Estimates, from a fitted model

It is known that CoBaF₆ has an ML-estimated formation enthalpy of -2.79 eV/atom. It is known that Yb₃P₂O₃F₁₃ has an ML-estimated formation enthalpy of -3.65 eV/atom. It is known that In₃Pb₁.₉₉Sn₀.₀₁ has an ML-estimated formation enthalpy of -0.03 eV/atom. It is known that K2PbCl6 has an ML-estimated formation enthalpy of -1.42 eV/atom. It is known that NaNbS3 has an ML-estimated formation enthalpy of -1.13 eV/atom. It is known that Co₃Li has an ML-estimated formation enthalpy of 0.05 eV/atom. It is known that NiNa₃RbH₆ has an ML-estimated formation enthalpy of -0.17 eV/atom. It is known that Tl₂Se₃ (C2/c) has an ML-estimated formation enthalpy of -0.22 eV/atom. It is known that AlFMgO₄Ti has an ML-estimated formation enthalpy of -3.41 eV/atom. It is known that Tl2CrO6 has an ML-estimated formation enthalpy of -1.21 eV/atom. It is known that NaAg9Se5 has an ML-estimated formation enthalpy of -0.21 eV/atom. It is known that NbTi2 has an ML-estimated formation enthalpy of -0.01 eV/atom.